ML-HSE predicts that Fr2Rb4Al3H6 (C2/c) has an estimated band gap of 0.59 eV.
ML-HSE predicts that magnesium indium tin antimonide (MgIn₂Sn₂Sb₂) (R-3m) has an estimated band gap of 0.00 eV.
ML-HSE gives RaGeP₂ (P4₁2₁2) an estimated band gap of 1.45 eV.
ML-DD-RSH-CAM with spin-orbit coupling gives aluminum indium gallium phosphide (Al₃In₇Ga₁₄P₂₄) (P2₁/c) an estimated band gap of 2.05 eV.